Output of a DFT surrogate for known or invented materials (not calculations)

Calculations on NiSn₂Se₅ (C2/c, No. 15) (at 300 K) with ML-r²SCAN+U yield a constant-volume volumetric heat capacity ρc_v of 1.55 MJ/(m³ K).
With ML-r²SCAN+rVV10, we obtain for XeBr₂ (xenon dibromide) (Pmc2₁, No. 26) (at 300 K) a constant-volume volumetric heat capacity ρc_v of 1.04 MJ/(m³ K).
With ML-DFT-r2SCAN, we obtain for YAuO₃ (Pbcm, No. 57) (at 300 K) a constant-volume volumetric heat capacity ρc_v of 2.42 MJ/(m³ K).
With ML-r²SCAN+rVV10, we obtain for ThTe2I2 (P-1) (at 300 K) a constant-volume volumetric heat capacity ρc_v of 1.01 MJ/(m³ K).
With ML-r²SCAN+rVV10, we obtain for Mg₂P₂Se₆ (R3̄, No. 148) (at 300 K) a constant-volume volumetric heat capacity ρc_v of 1.55 MJ/(m³ K).
With ML-DFT-r2SCAN, we obtain for Ag₂MgSiSe₂S₂ (Fmm2, No. 42) (at 300 K) a constant-volume volumetric heat capacity ρc_v of 1.63 MJ/(m³ K).
With ML-DFT-r2SCAN, we obtain for Ag₃Ge₅As₆ (I4̄3m, No. 217) (at 300 K) a constant-volume volumetric heat capacity ρc_v of 1.77 MJ/(m³ K).
With ML-DFT-r2SCAN, we obtain for CaGa₂O₄ (calcium gallate) (Imma, No. 74) (at 300 K) a constant-volume volumetric heat capacity ρc_v of 2.79 MJ/(m³ K).